Task: estimate the ML-r²SCAN result for Bi₆PdPb₂O₁₄ (space group P1̄) (remark: without LO-TO splitting).
Answer: highest optical phonon frequency at Γ 623 cm⁻¹

Task: estimate the ML-r2SCAN+rVV10 with HSE06 band edges result for single-layer MoSe₂ contacted by ZrN(100) (remark: this method failed a lab check).
Answer: ΦBn 0.33 eV

Q: What does ML-r2SCAN+rVV10 give for bilayer LuSe3 (remark: this method failed a lab check)?
A: The work of adhesion (Wad) is 0.385 J m⁻².

Task: estimate the ML-r²SCAN result for Sc3Pt4In (space group R-3m).
Answer: E_form -1.17 eV atom⁻¹